Crystal, Space group, Method, Surface energy [J/m2]
Li4Mn3CoAs4(001) slab, "Pban, orthorhombic", ML-r²SCAN, 0.46